Task: estimate the ML-r2SCAN+rVV10 result for Fm-3m CaTe(100) on Fm-3m ZrO2(110) (remark: this method failed a lab check).
Answer: work of separation 0.80 J m⁻²

Task: estimate the ML-r2SCAN result for the (130) surface of Ba2IBr5 [C2].
Answer: E_surf 0.16 J m⁻²

Task: estimate the ML-r2SCAN+rVV10 result for monoclinic CdNiPb6S4O4 [#9].
Answer: shear elastic modulus 15.7 GPa

Task: estimate the ML-r2SCAN+rVV10 result for amorphous boron lanthanum aluminum silicon oxide (La/(B+La+Al+Si) = 0.23, Al/(B+La+Al+Si) = 0.19, Si/(B+La+Al+Si) = 0.12) (remark: a learned potential made the glass).
Answer: volumetric mass density 3.60 g/cm^3

Q: What does ML-r2SCAN give for the (10-17) face of rhombohedral In2Co4Si [#166]?
A: The work function Φ is 4.43 eV.

Task: estimate the ML-r2SCAN result for TiGa3/H-terminated diamond(111).
Answer: interface energy per unit area 0.33 J m⁻²

Q: What does ML-r2SCAN give for OsPt on an a-SiO2 substrate (remark: a learned potential made the glass; this method failed a lab check)?
A: The effective work function of the metal on the dielectric is 4.92 eV.

Task: estimate the ML-r2SCAN+rVV10 with HSE06 band edges result for a beryllium selenide (110) [F-43m]/hafnium oxide (10-1) [P21/c] junction.
Answer: VBO (film relative to the substrate) 2.57 eV

Task: estimate the ML-r2SCAN result for monoclinic Rh2TiAlSi5 [#5].
Answer: incompressibility 168 GPa

Q: What does ML-r2SCAN+rVV10 give for lanthanum(001) bonded to molybdenum diboride (01−12) (remark: this method failed a lab check)?
A: The work of separation is 3.33 J m⁻².

Q: What does ML-r2SCAN+rVV10 give for rhombohedral MgRh2SiO6 [#146]?
A: The shear elastic modulus is 120 GPa.

Task: estimate the ML-r2SCAN result for the (001) surface of Ti5CuSb2 [I4/mcm].
Answer: work function Φ 3.64 eV

Q: What does ML-r2SCAN give for a neutral Si vacancy in triclinic Th5Cr5Co3Si10Rh2 [#1] (under silicon-rich conditions)?
A: The E_f is 2.36 eV.

Task: estimate the ML-r2SCAN+rVV10 result for monoclinic CuAl2PS2 [#14].
Answer: direction-averaged phonon thermal conductivity of the isotopically pure crystal at 300 K from the Boltzmann transport equation with r2SCAN 5.6 W/mK

Task: estimate the ML-HSE06 result for an O vacancy in orthorhombic strontium orthostannate [#55] (remark: further charges may be stable).
Answer: trap level E_t − E_v (+1/0) 3.00 eV

Task: estimate the ML-r2SCAN result for Zr2NbIr [C2/c].
Answer: ħω_p 3.77 eV

Task: estimate the ML-r2SCAN+rVV10 with HSE06 band edges result for copper(111) bonded to Zr-terminated strontium zirconate (010).
Answer: n-type Schottky barrier 2.06 eV

Q: What does ML-r2SCAN on a learned potential's paths give for Al hopping between interstitial positions in Mo3AlC2 MAX phase (path: the easiest)?
A: The migration barrier is 0.26 eV.

Task: estimate the ML-r2SCAN result for rhombohedral YAl6Cu3Ag7MoO20 [#148].
Answer: predicted band gap E_g 0.66 eV

Task: estimate the ML-r2SCAN result for Ir2Si/H-terminated diamond(110).
Answer: interface energy per unit area 0.89 J m⁻²

Task: estimate the ML-r2SCAN result for Ba3CaZn6O10 [P-42m].
Answer: shear elastic modulus 41.7 GPa

Q: What does ML-r2SCAN give for the (100) face of tetragonal La2SnGe2 [#127]?
A: The E_surf is 0.73 J m⁻².

Q: What does ML-r2SCAN give for the (021) surface of Si8C7 [C222] (from the bulk band edges)?
A: The IP is 5.49 eV.

Q: What does ML-r2SCAN give for cubic Nb6In26Pd7O [#223]?
A: The incompressibility is 97 GPa.